Q: What does ML-DD-r²SCANH with spin-orbit coupling give for Li6O4 in C2, #5?
A: The estimated band gap is 7.63 eV.

Q: What does ML-r2SCAN give for In2Zn3F8 in C2/m, #12?
A: The shear modulus is 7.2 GPa.